ML estimates for real and hypothetical materials (not simulated directly):

formula & space group & case & method & result \\
\hline
ScCu$_3$Rh$_2$ (3-1-22) & P-3 & - & ML-RPBE & energy of sulfur adsorption with the revised Perdew–Burke–Ernzerhof (RPBE) functional -2.10 eV \\
MgAl2O4 & P21/c & (110) surface & ML-RPBE & energy of hydrogen adsorption with the revised Perdew–Burke–Ernzerhof (RPBE) functional 0.48 eV \\
Co$_4$GaZn (001) & Amm2 & - & ML-BEEF-vdW, on RPBE's structures & adsorption energy ΔE_H calculated with the BEEF-vdW functional -0.19 eV \\
Fe$_2$TaSn (311) & Fm-3m & - & ML-RPBE & energy of oxygen adsorption with the revised Perdew–Burke–Ernzerhof (RPBE) functional -1.64 eV \\
TiV$_2$In (010) & Cmcm & - & ML-BEEF-vdW, on RPBE's structures & adsorption energy ΔE_N calculated with the BEEF-vdW functional -1.80 eV \\
ordered Ba$_{0.5}$Ca$_{0.5}$TiO$_3$ (100) & I4mm & - & ML-RPBE & adsorption energy of CO calculated with the RPBE functional -0.29 eV \\
LaTaBeZnO$_6$ (201) & Cm & - & an ML model of the study of adsorption in HSE06+D4 (starting from r2SCAN's structures) & OH adsorption energy (HSE06+D4) 1.24 eV \\
AlP & F-43m & (111) surface & an ML model of the study of adsorption in HSE06 (starting from r2SCAN's structures) & HSE06 adsorption energy of S -0.51 eV \\
MoPt$_6$In$_5$ (010) & Cmmm & - & ML-RPBE & energy of hydrogen adsorption with the revised Perdew–Burke–Ernzerhof (RPBE) functional -0.17 eV \\
CrSnSbO6 & P-31c & (0001) surface & an ML model of the study of adsorption in HSE06+D4 (starting from r2SCAN's structures) & CO adsorption energy (HSE06+D4) -0.80 eV \\
Sr$_2$Pb$_3$SnSe$_6$ (1-10) & C2/m & - & ML-RPBE & energy of oxygen adsorption with the revised Perdew–Burke–Ernzerhof (RPBE) functional 1.50 eV \\
V$_2$Mo$_2$C$_3$ (31-1) & C2/m & - & ML-RPBE & adsorption energy of CO calculated with the RPBE functional -1.30 eV \\
Cu$_{13}$V$_3$ (110) & Pm-3m & - & ML-RPBE & adsorption energy of CO calculated with the RPBE functional -1.34 eV \\
SbSiTe4 & P-1, triclinic & (112) face & an ML model of the study of adsorption in HSE06 (starting from r2SCAN's structures) & HSE06 adsorption energy of F 0.05 eV \\
TiZrPb & Pnma & (210) surface & ML-r2SCAN & energy of fluorine adsorption with the regularized-restored SCAN (r²SCAN) functional -2.63 eV \\
TaReO$_4$ (001) & C2/m & - & an ML model of the study of adsorption in HSE06 (starting from r2SCAN's structures) & CO adsorption energy (HSE06) -1.52 eV \\